Machine-learning estimates, not calculations

Compound; Theory; Remark; Interfacial work of separation [J m⁻²]
I4/mmm Mn2Au(110) on I-42m Ag2BaGeS4(110); ML-r2SCAN+rVV10; this method failed a lab check: work of separation; 1.29
Au(001) bonded to SrMoO3(110); ML-r2SCAN+rVV10; this method has passed no lab check, and failed one on pairs that react; 1.42